A fitted model's guesses for known or invented materials:

* a-SiO2/a-HfO2 heterostructure with a ternary oxide interlayer of 75 cation% Ti and 25 cation% Yb: ML-DFT (r2SCAN) (remark: a learned potential made the glass; this method failed a lab check; the HfO2 is largely crystalline) threshold shift -0.066 V